Learned estimates of DFT results:

Calculations on amorphous Si47Zr43Al10 oxide with ML-r²SCAN (remark: a learned potential made the glass) yield a static relative permittivity εr of 10.0. With ML-r²SCAN, we obtain for amorphous 86.5HfO₂·8.1Lu₂O₃·5.4SrO (remark: a learned potential made the glass) a static relative permittivity εr of 17.9. With ML-r²SCAN, we obtain for a-Si₅₂N₄₈ (mass density 2.362 g cm⁻³) (remark: a learned potential made the glass) a static relative permittivity εr of 9.2. Calculations on a-Hf₁₇Te₃₁Se₅₂ with ML-r²SCAN (remark: a learned potential made the glass) yield a static relative permittivity εr of 21.0. Calculations on a-Al₀.₆₄Si₀.₃₆O₀.₀₅₇N₁.₀₈₂ with ML-r²SCAN (remark: a learned potential made the glass) yield a static relative permittivity εr of 10.0. With ML-r²SCAN, we obtain for amorphous Zn55Ga45 oxide (remark: a learned potential made the glass) a static relative permittivity εr of 12.0. With ML-r²SCAN, we obtain for amorphous 79.5HfO₂·10.8Nb₂O₅·6Al₂O₃·3.6Ta₂O₅ (remark: a learned potential made the glass) a static relative permittivity εr of 18.9. With ML-r²SCAN, we obtain for a-Si₀.₆₄Mg₀.₂₇Y₀.₀₉O₁.₂₄₆N₀.₂₉₂ (remark: a learned potential made the glass) a static relative permittivity εr of 7.9. Calculations on a-Y₃₆As₁₉P₁₀Te₃₅ with ML-r²SCAN (remark: a learned potential made the glass) yield a static relative permittivity εr of 21.6. With ML-r²SCAN, we obtain for a-W₆₅N₁₀H₂₅ (mass density 2.088 g cm⁻³) (remark: a learned potential made the glass) a static relative permittivity εr of 16.3. With ML-r²SCAN, we obtain for amorphous 43.9SiO₂·39.8HfO₂·14.3TiO₂·2Al₂O₃ (remark: a learned potential made the glass) a static relative permittivity εr of 10.1. Calculations on amorphous 65SiO₂·35GeO₂ with ML-r²SCAN (remark: a learned potential made the glass) yield a static relative permittivity εr of 4.34. With ML-r²SCAN, we obtain for amorphous 76HfO₂·11.7Y₂O₃·12.3TiO₂ (remark: a learned potential made the glass) a static relative permittivity εr of 20.1. With ML-r²SCAN, we obtain for amorphous Si62Ca25Ti13 oxide (remark: a learned potential made the glass) a static relative permittivity εr of 7.6. With ML-r²SCAN, we obtain for amorphous 83.7TiO₂·16.3B₂O₃ (remark: a learned potential made the glass) a static relative permittivity εr of 20.2. Calculations on amorphous 58.2SiO₂·31.9MgO·9.9B₂O₃ with ML-r²SCAN (remark: a learned potential made the glass) yield a static relative permittivity εr of 5.43. Calculations on a-As₃₁Sb₂₀Te₁₉Se₃₀ with ML-r²SCAN (remark: a learned potential made the glass) yield a static relative permittivity εr of 23.6. Calculations on a-Si₀.₅Zr₀.₂₉Bi₀.₂₁O₁.₂₁₉N₀.₄₅₁ with ML-r²SCAN (remark: a learned potential made the glass) yield a static relative permittivity εr of 14.1. Calculations on a-Ge₃₀As₂₈Se₄₂ with ML-r²SCAN (remark: a learned potential made the glass) yield a static relative permittivity εr of 13.5. With ML-r²SCAN, we obtain for amorphous 62.4SiO₂·15.9Al₂O₃·11.5B₂O₃·10.2TiO₂ (remark: a learned potential made the glass) a static relative permittivity εr of 5.02. With ML-r²SCAN, we obtain for a-Ge₃₀Te₂₉Se₄₁ (remark: a learned potential made the glass) a static relative permittivity εr of 13.3. With ML-r²SCAN, we obtain for amorphous 92Al₂O₃·8Ta₂O₅ (remark: a learned potential made the glass) a static relative permittivity εr of 9.4. With ML-r²SCAN, we obtain for a-As₃₉Sb₂₃Se₃₈ (remark: a learned potential made the glass) a static relative permittivity εr of 19.9. Calculations on amorphous Zn87In13 oxide with ML-r²SCAN (remark: a learned potential made the glass) yield a static relative permittivity εr of 12.8.